Estimates, from a fitted model

ML-estimated refractive index:
KVBP1.8As0.2HO9 (P-1) is 1.64
sodium hafnate is 1.81
KY(TeS$_4$)$_2$ is 2.53
CaH$_2$CBrO$_3$ is 1.70
BaMg2P2O8 is 1.63
PbAs$_2$O$_6$F$_2$ is 1.77
CaCuTiO$_4$ is 2.28